{"formula": "In5SnSb3Te", "sg": "C2221", "xc": "ML-HSE06", "predicted smallest direct band-gap energy E_g,dir [eV]": 0.36}
{"formula": "Al2Ga2Te3Se3", "sg": "P321", "xc": "ML-vdW-DF3-opt2", "predicted smallest direct band-gap energy E_g,dir [eV]": 1.39}
{"formula": "PbAlO(BO3)", "sg": "Pnma", "xc": "ML-HSE06", "predicted smallest direct band-gap energy E_g,dir [eV]": 4.29}
{"formula": "SiH6B5NaO3", "sg": "C2/c, No. 15", "xc": "ML-r2SCAN+rVV10", "predicted smallest direct band-gap energy E_g,dir [eV]": 4.77}
{"formula": "Li4Mg(AsO4)2", "sg": "P2_1/c, No. 14", "xc": "ML-r2SCAN", "predicted smallest direct band-gap energy E_g,dir [eV]": 4.94}
{"formula": "indium tin oxide In2Sn2O5", "sg": "P2/c, No. 13", "xc": "ML-r2SCAN+rVV10", "predicted smallest direct band-gap energy E_g,dir [eV]": 1.37}
{"formula": "cesium zinc uranium bromide CsZn2UBr8", "sg": "R-3, No. 148", "xc": "ML-r2SCAN+rVV10", "predicted smallest direct band-gap energy E_g,dir [eV]": 1.60}
{"formula": "potassium sodium aluminum oxide K2NaAlO3", "sg": "C2/m, No. 12", "xc": "ML-r2SCAN", "predicted smallest direct band-gap energy E_g,dir [eV]": 3.76}
{"formula": "C20H14Cl2N2", "sg": "P-1, No. 2", "xc": "ML-HSE06", "predicted smallest direct band-gap energy E_g,dir [eV]": 2.73}
{"formula": "Y3Sc2Ga3O12 garnet", "xc": "ML-PBEsol", "predicted smallest direct band-gap energy E_g,dir [eV]": 3.69}
{"formula": "zinc lutetium thallium sulfide ZnLuTlS3", "sg": "Cmcm, No. 63", "xc": "ML-HSE06", "predicted smallest direct band-gap energy E_g,dir [eV]": 3.17}
{"formula": "Cs2CdP2Se6", "sg": "P2_1/c, No. 14", "xc": "ML-HSE06", "predicted smallest direct band-gap energy E_g,dir [eV]": 2.90}
{"formula": "Sr3HfMn4Cr6O19", "sg": "Pmm2, No. 25", "xc": "ML-HSE06", "predicted smallest direct band-gap energy E_g,dir [eV]": 2.49}
{"formula": "SrRuOsO6", "sg": "P312", "xc": "ML-r2SCAN", "predicted smallest direct band-gap energy E_g,dir [eV]": 0.37}
{"formula": "ordered Mg0.5Hg0.5Te0.5S0.5", "sg": "R3, No. 146", "xc": "ML-HSE06", "predicted smallest direct band-gap energy E_g,dir [eV]": 1.43}
{"formula": "pyrochlore calcium pyroantimonate", "xc": "ML-HSEsol", "predicted smallest direct band-gap energy E_g,dir [eV]": 2.31}
{"formula": "Mg6Ti3NbNO13", "sg": "P-1, No. 2", "xc": "ML-r2SCAN", "predicted smallest direct band-gap energy E_g,dir [eV]": 2.71}
{"formula": "BeB2SiN4", "sg": "R3, No. 146", "xc": "ML-r2SCAN", "predicted smallest direct band-gap energy E_g,dir [eV]": 4.85}
{"formula": "Ba8N5Br", "sg": "I-4, No. 82", "xc": "ML-HSE06", "predicted smallest direct band-gap energy E_g,dir [eV]": 1.65}
{"formula": "KScF4", "sg": "Pnma", "xc": "ML-GW (G₀W₀@r2SCAN)", "predicted smallest direct band-gap energy E_g,dir [eV]": 9.52}
{"formula": "hafnium tantalum oxide HfTa2O7", "sg": "R-3m, No. 166", "xc": "ML-r2SCAN+rVV10", "predicted smallest direct band-gap energy E_g,dir [eV]": 3.85}
{"formula": "sodium thallium bromide Na5TlBr6", "sg": "C2/m, No. 12", "xc": "ML-r2SCAN+rVV10", "predicted smallest direct band-gap energy E_g,dir [eV]": 4.29}
{"formula": "C3H9Al3NO14As3", "sg": "Cc", "xc": "ML-HSE06", "predicted smallest direct band-gap energy E_g,dir [eV]": 6.12}
{"formula": "barium calcium iodide Ba2CaI6", "sg": "P4_2/mnm, No. 136", "xc": "ML-HSE06", "predicted smallest direct band-gap energy E_g,dir [eV]": 4.68}
{"formula": "rubidium thorium selenide Rb2Th2Se5", "sg": "Cmce, No. 64", "xc": "ML-r2SCAN+rVV10", "predicted smallest direct band-gap energy E_g,dir [eV]": 1.23}
{"formula": "MgSnSeO6", "sg": "P312, No. 149", "xc": "ML-r2SCAN", "predicted smallest direct band-gap energy E_g,dir [eV]": 2.71}
{"formula": "sodium thallium zinc fluoride NaTl3Zn2F8", "sg": "P-3m1, No. 164", "xc": "ML-r2SCAN", "predicted smallest direct band-gap energy E_g,dir [eV]": 4.35}
{"formula": "Mn2FeGeO6", "sg": "Pna21", "xc": "ML-r2SCAN", "predicted smallest direct band-gap energy E_g,dir [eV]": 0.70}
{"formula": "Sr2YbAsCl3", "sg": "P4/mmm, No. 123", "xc": "ML-HSE06", "predicted smallest direct band-gap energy E_g,dir [eV]": 1.61}
{"formula": "SbPO5", "sg": "Pnma, No. 62", "xc": "ML-r2SCAN", "predicted smallest direct band-gap energy E_g,dir [eV]": 3.05}
{"formula": "cobalt tin niobium oxide CoSnNbO6", "sg": "P2_1, No. 4", "xc": "ML-r2SCAN", "predicted smallest direct band-gap energy E_g,dir [eV]": 1.25}
{"formula": "NbOI2", "sg": "C2", "xc": "ML-r2SCAN+rVV10", "predicted smallest direct band-gap energy E_g,dir [eV]": 1.22}